Surrogate-model predictions

Calculations on the As_O-Cl_O pair in monoclinic ZrO2 [P21/c] with estimated HSE06 yield a neutral complex dissociation energy of 3.04 eV.

Calculations on Si on the La site paired with a Be interstitial in hexagonal La2O3 with estimated HSE06 yield a binding energy in the neutral charge state of 0.91 eV.

With ML-estimated HSE06, we obtain for a Mg_Hf substitution beside Lu at a Hf site in HfO2 [Pca21] a Fermi-level-dependent binding energy at the conduction band's bottom of -0.27 eV.

With ML-HSE06, we obtain for the nearest-neighbour configuration of the Ga monovacancy and a vacancy on the Ga sublattice in wurtzite GaN a complex binding energy, v_Ga(+1) + v_Ga(+1) → v_Ga–v_Ga(+2) of 0.63 eV.

Calculations on As on Al's site next to W on Al's site in α-Al2O3 [R-3c] with ML-estimated HSE06 yield a binding energy (positive if they attract) (As_Al(0) + W_Al(+1) → As_Al–W_Al(+1)) of 0.5 eV.

Calculations on one Sc atom in place of a host Ga atom as a nearest neighbour of Be occupying one In site in CuAu-I ordered InGaAs2 [P-4m2] (an ordered alloy) with estimated HSE06 yield a binding energy (attraction positive) for Be_In(-1) + Sc_Ga(0) → Be_In–Sc_Ga(-1) of 0.12 eV.

Calculations on the S_O-Sc_Zn complex in wurtzite ZnO with estimated HSE06 yield a complex binding energy for total charge +1 of -0.22 eV.

With surrogate HSE06, we obtain for a complex of P at a site normally held by Si and the Co interstitial at nearest-neighbour separation in 4H-SiC [P63mc] a binding energy (Fermi level at the conduction band's bottom) of 0.84 eV.